Estimated by a model fitted to DFT

surrogate HSE06 run on CdTe, Ge(i) in charge state +2, zinc-blende finished: energy barrier for diffusion (excluding formation) = 0.85 eV
ML-predicted r2SCAN run on Al2O3, Ag interstitial, q = +2, θ-phase finished: long-range migration barrier = 0.46 eV
ML-predicted r2SCAN run on SiC [F-43m], vacancy-mediated zinc diffusion, 3C, on C's site, paired with a vacancy of C, charge -2 finished: long-range migration barrier = 4.88 eV
ML-predicted HSE06 run on HfSiO4 [I41/amd], Mo on interstitial sites in charge state +4, zircon-type finished: kinetic barrier to long-range diffusion = 1.16 eV